ML-r2SCAN+rVV10 gives monoclinic Cd2YSi2As4P in C2/m, no. 12 a valence-band hole effective mass of 0.37 m_e.
ML-r²SCAN gives hexagonal AlMn6YGe5 in P-6m2, no. 187 a shear modulus G of 82 GPa.
ML-HSE06+SOC gives the junction between AlSb and Al0.1875In0.8125As on InAs(110) (remark: this method failed a lab check) a valence band offset (first layer relative to the second layer) of 0.34 eV.
ML-r2SCAN+rVV10 predicts that non-crystalline Te0.64B0.18Ti0.09Si0.09O1.91 (remark: a learned potential made the glass) has a tensile modulus of 49.3 GPa.
ML-r2SCAN and r2SCAN+rVV10 predicts that triclinic Al6Cs3Br2O9 in P-1, no. 2 has an ε(0) of 7.2.
an ML model of the study of adsorption in HSE06 (starting from r2SCAN's structures) predicts that the orthorhombic Au5Ge3 (041) surface in Pbam, no. 55 has a F adsorption energy (HSE06) of -0.25 eV.
ML-r²SCAN gives a dilute Ga solute in Ru in P63/mmc an E_sol relative to the pure solute element of -0.06 eV.
ML-HSE gives Sr3SmCrO6 in R-3c an optical dielectric constant of 3.84.
ML-r2SCAN, quasi-harmonic to first order gives orthorhombic HoCsGeO4 in Pnma, no. 62 a mean linear thermal expansion coefficient at 300 K from r2SCAN of 9.3 10⁻⁶/K.
ML-r²SCAN predicts that one scandium and one indium atom with their lattice sites swapped in hexagonal In3PtSc8 in P63mc, no. 186 (charge: 0) has a ΔE for site exchange of a nearby atom pair of 1.94 eV.
ML-r²SCAN predicts that the trigonal MgBaS2 (01-12) surface in P3121, no. 152 has a F adsorption energy (r2SCAN) of -0.66 eV.
ML-r²SCAN predicts that a neutral Cu vacancy in TlCu3WS4 in P21 (Cu-rich) has a defect formation enthalpy ΔHf of 0.62 eV.
ML-r2SCAN+rVV10 gives amorphous Te66Ge18Hf16 oxide (remark: a learned potential made the glass) a tensile modulus of 55 GPa.
ML-r²SCAN predicts that orthorhombic MoRb2Se2F4 in Ama2, no. 40 has an electron band mass of 3.7 m_e.
ML-HSE predicts that Se on the Mg site (SeMg) in cubic ordered Mg0.75Zn0.25Se in P-43m, no. 215 (remark: further charges may be stable) has a charge-state transition level (1+/0) referenced to the VBM of 0.90 eV.
ML-r2SCAN+rVV10 gives the tetragonal Th2COTe (001) surface in I-4m2, no. 119 an ionization energy of 5.39 eV.